Properties predicted by machine learning for known or invented materials (not simulated directly)

* β-(AlxGa1−x)2O3 (x = 0.25)–β-AlxIn1−xGaO3 (x = 0.75) heterointerface, coherently strained to (−201)-oriented β-In0.25Ga1.75O3: an ML model of a dielectric-dependent hybrid with spin–orbit coupling (remark: this method failed a lab check) conduction band offset ΔE_c (positive if lower in β-Al0.5Ga1.5O3) 0.2 eV
* Sc4RhPt5 (space group C2/m): ML-r²SCAN formation energy per atom -1.2 eV per atom
* CaRuSn3 (space group Pm-3n), Ca–Sn antisite pair, charge: 0: ML-r²SCAN site-exchange energy for two neighboring atoms 1.2 eV
* Y2Ge3Te3O18 (space group R-3c), neutral v_O defect, O-rich: ML-r2SCAN+rVV10 formation energy 2.7 eV
* SrCa2Au3 (space group Cmmm), Sr and Ca on each other's sites, charge: 0: ML-r²SCAN site-exchange energy for two neighboring atoms -0.1 eV
* amorphous 68Bi2O3·32Ta2O5: ML-r2SCAN+rVV10 (remark: a learned potential made the glass) formation energy per atom -2.0 eV per atom
* a-Hf0.56Zr0.32Al0.12O0.871N0.713: ML-r2SCAN+rVV10 (remark: a learned potential made the glass) density 7.9 g/cc
* Ca4AsPN2 (space group R3m): ML-HSE06 estimated energy gap 0.5 eV
* amorphous 78.8CaO·21.2Al2O3: ML-r²SCAN (remark: a learned potential made the glass) ε(0) 12
* a-B0.9Ti0.1O0.62N0.62: ML-r2SCAN+rVV10 (remark: a learned potential made the glass) density 2.4 g/cc
* amorphous Hf44Si43Al13 oxynitride with 17% N: ML-r²SCAN (remark: a learned potential made the glass) ε(0) 11
* a-Si0.62B0.38O1.339N0.314: ML-r2SCAN with HSE06's shift (remark: a learned potential made the glass; this method failed a lab check) estimated optical gap E_opt from Tauc extrapolation 5.8 eV
* Nb3AlC (130) (space group Cmcm): ML-RPBE DFT (RPBE) adsorption energy for H* -1.2 eV
* La3Mg deposited on a-ZrO2, with 4.5 interfacial O atoms per nm²: ML-r²SCAN (remark: a learned potential made the glass) ideal work of separation with unrelaxed surfaces 4.0 J/m2
* Rb2MoSe4 (space group Pnma), 300 K: ML-r2SCAN+rVV10 isotopically pure κ_ph 0.4 W/(m·K)
* Ta3Y deposited on a-Al2O3: ML-r²SCAN (remark: a learned potential made the glass) ideal work of separation with unrelaxed surfaces 3.2 J/m2
* TiS2 (space group P-3m1), Zn_Ti defect: ML-r2SCAN+rVV10 with HSE06 band edges (remark: further charges may be stable) transition level ε(+/0) measured from the VBM 0.1 eV
* Pm-3m FeCo(110)/I-4 ZnGa2Se4(001) Schottky contact, fit 3: ML-r2SCAN+rVV10 with HSE06 band edges (remark: this method failed a lab check) n-type barrier height 1.2 eV
* Mg3TeSe2 (space group Cc), (010) surface: ML-r2SCAN+rVV10 VBM depth below vacuum 6.3 eV
* amorphous Al85B15 oxide: ML-r2SCAN with HSE06's shift (remark: a learned potential made the glass; this method failed a lab check) estimated optical gap E_opt from Tauc extrapolation 5.8 eV
* Ga7Te10 (space group R32), Sb_Te defect: an ML model of the study of a defect (r2SCAN+rVV10, against HSE06's band edges) (remark: further charges may be stable) defect formation energy at mid-gap under the most favorable growth conditions 0.6 eV
* Na2Rb3PuO6 (space group C2/m): ML-r²SCAN hole effective mass 5 m_e
* Ga2SiTe (001) (space group I-42d), from the bulk band edges: ML-r²SCAN VBM depth below vacuum 4.7 eV
* Ir2NiSb (001) (space group I4/mmm): ML-RPBE DFT (RPBE) adsorption energy for N* 0.4 eV
* Fe4B6Ir3Pt6C5 (space group P4mm): ML-r²SCAN rigidity modulus 111 GPa
* P4/mmm K2PtCl4(001) on F-43m InP(111)B, fit 3: ML-r2SCAN+rVV10 with HSE06 band edges valence band offset ΔE_v (positive if lower in InP) -2.0 eV
* Ti4B2W9S14 (3-2-12) (space group R-3): an ML model of the study of adsorption in HSE06 (starting from r2SCAN's structures) S adsorption energy (HSE06) -0.9 eV
* MgV2O6 (space group Pbcn), O_i defect: ML-HSE06 (remark: further charges may be stable) transition level ε(+/0) measured from the VBM 1.5 eV
* β-WO3 (space group Pbcn), Fe_W defect, growth conditions giving the lowest defect formation energy: ML-r2SCAN with HSE06 band edges (remark: further charges may be stable) E_form (E_F at midgap) 3.2 eV
* PbSe3 (001) (space group P4/nmm): ML-r2SCAN+rVV10 workfunction 5.0 eV
* Ta2Co contact to ZnO(0001): ML-r²SCAN interface energy E_int -2.0 J/m2
* AcMn2Si2 (space group I4/mmm): ML-r²SCAN formation energy per atom -0.6 eV per atom